Compound & Space group & System & Theory & Remark & Result \\
\hline
Am2VMoO6 & Fm-3m & - & ML-r2SCAN meta-GGA & - & estimated band gap 0.00 eV \\
Cd$_2$SrSb$_2$ & P-3m1, trigonal & (10-11) facet & ML-r2SCAN meta-GGA & - & ionization energy 4.00 eV \\
Ru3GaGe2 & P4/mmm & - & ML-r2SCAN meta-GGA & - & bulk modulus 231 GPa \\
Rh(001)/SiC(110) (zinc blende type) interface & - & - & ML-r2SCAN+rVV10 with HSE06 band edges & - & electron barrier 0.93 eV \\
InP/In$_{0.5625}$Al$_{0.125}$Ga$_{0.3125}$P heterostructure, strained to GaAs (001) & - & - & ML-HSE06 + spin-orbit coupling & this method failed a lab check & electron barrier from the first layer into the second 0.36 eV \\
Sr3Y3TaNb3O17 & Cc & O migration by the vacancy mechanism, charge: -2, path: the easiest & ML-HSE06 on a learned potential's paths & - & migration barrier 0.98 eV \\
Hf$_2$GeO$_2$ & Pna2$_1$, orthorhombic & - & ML-r2SCAN meta-GGA & - & plasma energy in r2SCAN 2.16 eV \\
AgRh$_2$Ba$_6$ & R3, rhombohedral & - & ML-r2SCAN meta-GGA & - & shear modulus 6.7 GPa \\
In0.5Ga0.5As0.6875Sb0.3125/InAs on In0.25Ga0.75As(001) & - & - & ML-HSE06 + spin-orbit coupling & this method failed a lab check & electron barrier from the first layer into the second -0.36 eV \\
trigonal MgO$_2$H$_2$(0001)/M'-type GdTaO$_4$(001) interface & - & - & ML-r2SCAN+rVV10 & this method failed a lab check & work of separation 0.49 J/m² \\
Au$_2$Bi/GaN(10-10) stack & - & - & ML-r2SCAN meta-GGA & - & interface energy 1.16 J/m² \\
Sr$_x$Ca$_{1-x}$TiO$_3$ (x = 0.5)/Ba$_x$Sr$_{1-x}$TiO$_3$ (x = 0.5) heterostructure, strained to K$_{0.5}$Ag$_{0.5}$TaO$_3$ (001) & - & - & an ML model of a dielectric-dependent hybrid + spin-orbit coupling & this method failed a lab check & electron barrier from the first layer into the second -0.18 eV \\
AgLiTe & F-43m, cubic & - & ML-r2SCAN and r2SCAN+rVV10 & - & electronic permittivity 7.51 \\
AlScTe$_3$ & Cmc2$_1$, orthorhombic & (221) facet & ML-r2SCAN meta-GGA & - & surface energy 0.27 J/m2 \\
GaAsSe & Pbam, orthorhombic & fluorine-on-selenium substitution & ML-r2SCAN+rVV10 with HSE06 band edges & further charges may be stable & transition level above valence band (0/-1) 0.96 eV \\
In0.5625Al0.4375As0.0625P0.9375/In0.375Ga0.625As0.5P0.5 on GaAs(110) & - & - & ML-HSE06 + spin-orbit coupling & this method failed a lab check & electron barrier from the first layer into the second -0.17 eV \\
CsLiPbO2 & P-1 & - & ML-r2SCAN+rVV10 & - & hole mass 3.07 m_e \\
P42/mnm SnO2(101) on P-6c2 BaTiSi3O9(0001) & - & - & ML-r2SCAN+rVV10 & this method failed a lab check & work of separation 2.17 J/m² \\
Al$_x$Ga$_{1-x}$P (x = 0.25)/ZnS$_{1-x}$Te$_x$ (x = 0.0625) heterostructure, strained to GaSb (001) & - & - & ML-HSE06 + spin-orbit coupling & this method failed a lab check & electron barrier from the first layer into the second 0.16 eV \\
amorphous Zn44Si37W14In5 oxide & - & - & ML-r2SCAN with HSE06's shift & a learned potential made the glass; this method failed a lab check & estimated Tauc gap 4.39 eV \\
CdMg$_2$TeO$_6$ & R3, rhombohedral & (13-41) facet & ML-r2SCAN meta-GGA & - & surface energy 1.42 J/m2 \\
Ge$_{1-x}$Sn$_x$ (x = 0.09375)/Si$_{0.25}$Ge$_{0.625}$Sn$_{0.125}$ heterostructure, strained to Ge (001) & - & - & ML-HSE06 + spin-orbit coupling & this method failed a lab check & electron barrier from the first layer into the second 0.10 eV \\
ZnS & R3m, rhombohedral & chlorine-on-sulfur substitution & ML-HSE06 hybrid DFT & further charges may be stable & transition level above valence band (0/-1) 3.40 eV \\
InScNa$_2$O$_4$ & P-3m1, trigonal & antisite sodium on the indium sublattice & ML-r2SCAN with HSE06 band edges & further charges may be stable & transition level above valence band (0/-1) 1.08 eV \\